1. tetragonal AlBCu2S4 in I-4, substitutional Zn on the Cu site: ML-HSE (remark: further charges may be stable) transition level ε(+/0) measured from the VBM 2.69 eV